Machine-learning estimates for known or invented materials:

Calculations on the MgSTe (Te fraction 0.1875)/InPSb (Sb fraction 0.375) heterojunction on a (001) InP substrate with ML-HSE06+SOC (remark: this method failed a lab check) yield an electron barrier from the first layer into the second of -0.91 eV.